Estimated by a model fitted to DFT

With ML-r²SCAN+rVV10, we obtain for the Be(0001)–KTaO3(110) interface (remark: this method failed a lab check: a work of adhesion's change between two substrates) a work of separation of 0.97 J m-2. Calculations on Fm-3m Au(110) on P63/m Nb3Se4(10-10) with ML-r²SCAN+rVV10 yield a work of separation of 1.52 J m-2. With ML-r²SCAN+rVV10, we obtain for hexagonal Co(10-10) with a Bi(01-12) overlayer a work of separation of 2.39 J m-2. With ML-r²SCAN+rVV10, we obtain for cubic GaN(100) with a Ni3S2(10-11) overlayer (remark: this method failed a lab check: work of separation) a work of separation of 2.12 J m-2. With ML-r²SCAN+rVV10, we obtain for NaLuS2(0001) with a GeSe(100) overlayer a work of separation of 0.35 J m-2. Calculations on ZnSnP2(100) with a CrB4(101) overlayer with ML-r²SCAN+rVV10 (remark: this method failed a lab check: work of separation) yield a work of separation of 1.6 J m-2. With ML-r²SCAN+rVV10, we obtain for Pbcn AlTaO4(010) on F-43m InAs(110) a work of separation of 0.39 J m-2. Calculations on ZrB2(10-11) with an YPt2(111) overlayer with ML-r²SCAN+rVV10 yield a work of separation of 3.49 J m-2. With ML-r²SCAN+rVV10, we obtain for CuRhO2(01-12) with a ScRh3(100) overlayer (remark: this method failed a lab check: work of separation) a work of separation of 3.13 J m-2. With ML-r²SCAN+rVV10, we obtain for MgNb2O6(100) with a KAgO(101) overlayer a work of separation of 1.27 J m-2. Calculations on Fm-3m Co(100) on I-42d AgInTe2(110) with ML-r²SCAN+rVV10 (remark: this method failed a lab check: work of separation) yield a work of separation of 1.91 J m-2. With ML-r²SCAN+rVV10, we obtain for YSe(100) with a Cu3Al(021) overlayer a work of separation of 1.9 J m-2. Calculations on Tl2PtCl6(100) with a hexagonal CdS(11-20) overlayer with ML-r²SCAN+rVV10 yield a work of separation of 0.3 J m-2. With ML-r²SCAN+rVV10, we obtain for BiInO3(010) with a V(110) overlayer (remark: this method failed a lab check: work of separation) a work of separation of 3.95 J m-2. Calculations on YAg(111) with a Zr2Ni(110) overlayer with ML-r²SCAN+rVV10 yield a work of separation of 3.31 J m-2. With ML-r²SCAN+rVV10, we obtain for YTaO4(010) with a ZrSi(001) overlayer (remark: this method failed a lab check: work of separation) a work of separation of 1.38 J m-2. With ML-r²SCAN+rVV10, we obtain for P63/mmc Ti2GaN(0001) on Fm-3m GdSb(100) a work of separation of 2.81 J m-2. Calculations on the Zn(0001)–YVO4(100) interface with ML-r²SCAN+rVV10 (remark: this method failed a lab check: a work of adhesion's change between two substrates) yield a work of separation of 0.47 J m-2. With ML-r²SCAN+rVV10, we obtain for the Bi(0001)–BaWO4(001) interface (remark: this method failed a lab check: a work of adhesion's change between two substrates) a work of separation of 0.27 J m-2. Calculations on SrF2(111) with a Nb4AlC3(0001) overlayer with ML-r²SCAN+rVV10 (remark: this method failed a lab check: work of separation) yield a work of separation of 0.53 J m-2. Calculations on K2S(110) with a TlBiS2(0001) overlayer with ML-r²SCAN+rVV10 yield a work of separation of 0.4 J m-2. With ML-r²SCAN+rVV10, we obtain for HoHg(111) with a PdGe(101) overlayer a work of separation of 2.69 J m-2. Calculations on P63/mmc Cr2AlC(0001) on Fm-3m CdF2(111) with ML-r²SCAN+rVV10 (remark: this method failed a lab check: work of separation) yield a work of separation of 2.13 J m-2. Calculations on Immm LiC(011) on P21/c La2SiO5(100) with ML-r²SCAN+rVV10 yield a work of separation of 0.89 J m-2. Calculations on the NiAl(110)–rutile-type TiO2(101) interface with ML-r²SCAN+rVV10 (remark: this method failed a lab check: a work of adhesion's change between two substrates) yield a work of separation of 1.23 J m-2. Calculations on NdOCl(001) with a CaS(100) overlayer with ML-r²SCAN+rVV10 yield a work of separation of 0.75 J m-2. With ML-r²SCAN+rVV10, we obtain for Ba5Ta4O15(0001) with a V6C5(0001) overlayer (remark: this method failed a lab check: work of separation) a work of separation of 0.46 J m-2. With ML-r²SCAN+rVV10, we obtain for MoSi2(101) with a Ti2O(10-10) overlayer a work of separation of 4.34 J m-2. With ML-r²SCAN+rVV10, we obtain for Ag2BaSnS4(001) with a Na2HgO2(110) overlayer a work of separation of 0.34 J m-2. With ML-r²SCAN+rVV10, we obtain for Sb2Se3(100) with a SrRuO3(100) overlayer (remark: this method failed a lab check: work of separation) a work of separation of 0.92 J m-2. With ML-r²SCAN+rVV10, we obtain for Cu(100) with a LaMg(110) overlayer a work of separation of 2.5 J m-2. Calculations on Pr2O2Te(103) with a Pa(110) overlayer with ML-r²SCAN+rVV10 (remark: this method failed a lab check: work of separation) yield a work of separation of 2.22 J m-2.